ML-r2SCAN predicts that tetragonal Mn5Ga2N in No. 139 has an estimated band gap of 0.00 eV.

ML-r²SCAN+U predicts that orthorhombic Y2SrPoO6 in No. 62 has an estimated band gap of 3.08 eV.